Machine-learning estimates for real and hypothetical materials.

Compound, Symmetry, System, Functional, Remark, Result
O4SZn2, No. 15, -, ML-r2SCAN shifted to the HSE06 gap, -, photon energy at which the direct absorption coefficient reaches 1 μm⁻¹ 4.68 eV
CaSbZr, No. 139, -, ML-r2SCAN, -, "ωp,min 1.35 eV"
Mg2S8Si3, No. 12, "Mg monovacancy (VMg), growth conditions most conducive to defect formation", ML-r2SCAN with HSE06 band edges, further charges may be stable, charge-state -1 formation energy (EF at the VB maximum) 2.62 eV
AgIrPdY2, No. 129, -, ML-r2SCAN, -, plasmonic quality factor −ε1/ε2 at 633 nm 0.20
CuF18Mg2Np3, No. 198, -, ML-r2SCAN+rVV10 shifted to the HSE06 gap, -, photon energy at which the direct absorption coefficient reaches 1 μm⁻¹ 2.94 eV
Ge2MnO6Ti, No. 15, -, ML-r2SCAN+U and HSE06, -, ν of the strongest IR band 583 cm^-1
Au2Fe2Re, No. 71, -, ML-r2SCAN, -, Fermi-level density of states g(EF) in the presence of SOC 0.583 per eV per atom
Bi4Sb2O11, Pnnm, -, ML-r2SCAN, -, F_vib(200 K) 43.6 meV atom⁻¹
O7P2V2, No. 15, -, ML-r2SCAN+U, -, Js 0.000 T
La3GaO6, Cmc21, at 300 K, ML-r2SCAN+U, -, lattice thermal conductivity including grain-boundary scattering (100 nm grains) 2.30 W m⁻¹ K⁻¹
BiHfPd3Sr2, No. 191, -, ML-r2SCAN, -, Pugh ratio (K/G) 2.73
Ag2Ca2La3, No. 12, -, ML-r2SCAN, -, ε2^inter(2 eV) 13.7
C12H14MnN4O14, No. 2, -, ML-r2SCAN+U, -, C66 13.4 GPa
Ca(AsF6)2, P-4m2, -, ML-r2SCAN+rVV10 and r2SCAN, -, total infrared intensity 3061 km/mol
AlBeF6In, No. 149, -, ML-r2SCAN, -, predicted derivative of the band gap with respect to ln V 4.03 eV
AlNb, No. 63, -, ML-r2SCAN, -, plasmonic quality factor −ε1/ε2 at 633 nm 0.04
CaCo2S3, No. 63, -, ML-r2SCAN, -, "m*_DOS,h 2.70 m_e"
GaSn2Zr8, No. 12, -, ML-r2SCAN, -, "ωp,min 1.86 eV"
sodium trisulfide, No. 5, -, ML-r2SCAN, -, C44 11.8 GPa
Ca6Cu12Si9Sn25Y10, No. 13, -, ML-r2SCAN, -, 450 nm reflectance 53.4 %
CuF4Sn, No. 2, -, ML-r2SCAN+U, -, C13 24 GPa
Li2Hf3MgMn2Pd, P4/mmm, -, ML-r2SCAN, -, position of the reflectivity dip 489 nm
AsLiRb2S4, No. 2, -, ML-HSE06, -, optical anisotropy Δn 0.058
CHf6O2, No. 58, -, ML-r2SCAN, -, lowest plasmon energy 17.6 eV